Surrogate-model predictions

WC-type MoP(0001)/trigonal SnSe<sub>2</sub>(0001) junction by ML-estimated r2SCAN+rVV10 (remark: this method failed a lab check: work of separation) => separation work 3.5 J/m2